None of the values below was calculated or measured; each is a machine-learned estimate of what the named method would yield. Some random noise has been added.

For a system consisting of the Pt_i defect and a single Ru interstitial in adjacent positions in the C lattice, the ML-HSE06 pairing energy (isolated neutral defects minus neutral pair, positive if bound) is 5.6 eV.
Property: binding energy (separated minus paired, all defects neutral); system: one Mn atom in place of a host Cd atom in the first coordination shell of a vacancy left by a missing Cd atom in CdTe; ML-HSE06 value: 1.4 eV.
The ML-r2SCAN+rVV10 data give the relaxed work of separation (impurity left on the energetically preferred surface) for the Cu(111)-on-MoO3(100) (molybdite structure) interface carrying 10.4 atoms of S per square nanometre (remark: this method failed a lab check: a work of adhesion's change between two substrates) as 0.5 J/m².
Turning to a film of CuAu(101) on lithiophosphate-type Li3PO4(110) with F at a coverage of 0.42 ML at the interface (remark: this method failed a lab check: a work of adhesion's change between two substrates), the ML-r2SCAN+rVV10 relaxed separation work (lower of the values for leaving the impurity on the film or on the substrate) amounts to 0.5 J/m2.
For reference, the ML-HSE06 neutral-state binding energy for an interstitial Au atom with interstitial C as its nearest neighbour in germanium is 1.6 eV.
Method: ML-HSE06; property: pairwise binding energy; structure: F on the Se sublattice directly beside Sb on the Mo sublattice in monolayer MoSe2 (remark: all defects neutral); value: 1.4 eV.
ML-HSE06 puts the neutral-pair binding energy (positive when the pair is more stable than its separate neutral parts) for AlN (P63mc) containing Na at an interstitial site and substitutional Cl on the N site as nearest neighbours at 0.82 eV.
This section concerns Sb at a site normally held by S as a nearest neighbour of one Se atom in place of a host S atom in MoS2 (P63/mmc), whose complex binding energy (sum of the two neutral formation energies minus that of the neutral pair) in ML-HSE06 is 0.16 eV.
Going by ML-HSE06, the defect binding energy (pair and separate parts all uncharged, positive means bound) for substitutional Hf on the Ga site paired with a single Cl atom replacing As at nearest-neighbour distance in zinc-blende GaAs should be 0.65 eV.
